{"compound": "cubic CsBr(110)/tetragonal K2PdCl4(100)", "method": "ML-r2SCAN+rVV10 with HSE06 band edges", "Ev(CsBr) - Ev(K2PdCl4) [eV]": 0.0}
{"compound": "monoclinic AlGa3N4(010) [wurtzite (11-20)]/palmierite-type Ba3V2O8(0001)", "method": "ML-r2SCAN+rVV10 with HSE06 band edges", "Ev(AlGa3N4) - Ev(Ba3V2O8) [eV]": 2.0}
{"compound": "I4/mmm Ba4Sb2O(001) on R-3m RbTmS2(10-14)", "method": "ML-r2SCAN+rVV10 with HSE06 band edges", "remark": "4f levels left out", "Ev(Ba4Sb2O) - Ev(RbTmS2) [eV]": 2.0}
{"compound": "monoclinic AlGa3N4(010) [wurtzite (11-20)]/trigonal La2O2Se(01-11)", "method": "ML-r2SCAN+rVV10 with HSE06 band edges", "Ev(AlGa3N4) - Ev(La2O2Se) [eV]": -0.5}
{"compound": "trigonal BaMg2P2(0001)/rhombohedral NaTlO2(10-14)", "method": "ML-r2SCAN+rVV10 with HSE06 band edges", "Ev(BaMg2P2) - Ev(NaTlO2) [eV]": 1.8}
{"compound": "hexagonal MoTe2(0001)/tetragonal AgAlSe2(101)", "method": "ML-r2SCAN+rVV10 with HSE06 band edges", "Ev(MoTe2) - Ev(AgAlSe2) [eV]": 0.7}
{"compound": "orthorhombic Ca2Sn(100)/cubic ZnSe(100)", "method": "ML-r2SCAN+rVV10 with HSE06 band edges", "Ev(Ca2Sn) - Ev(ZnSe) [eV]": 1.8}
{"compound": "half-Heusler DyNiSb(110)/cubic GaAs(110), fit 3", "method": "ML-r2SCAN+rVV10 with HSE06 band edges", "remark": "4f levels left out", "Ev(DyNiSb) - Ev(GaAs) [eV]": 0.4}
{"compound": "tetragonal BaO2(001)/cubic ZnS(110)", "method": "ML-r2SCAN+rVV10 with HSE06 band edges", "Ev(BaO2) - Ev(ZnS) [eV]": 0.3}
{"compound": "orthorhombic ZrGeTe4(010)/cubic perovskite SrMnO3(100)", "method": "ML-r2SCAN+rVV10 with HSE06 band edges", "Ev(ZrGeTe4) - Ev(SrMnO3) [eV]": 1.5}
{"compound": "cubic BaSe(100)/α-SrBr2(001)", "method": "ML-r2SCAN+rVV10 with HSE06 band edges", "Ev(BaSe) - Ev(SrBr2) [eV]": 1.6}
{"compound": "cubic GaP(110)/orthorhombic Bi2SiO5(100), fit 4", "method": "ML-r2SCAN+rVV10 with HSE06 band edges", "Ev(GaP) - Ev(Bi2SiO5) [eV]": 2.2}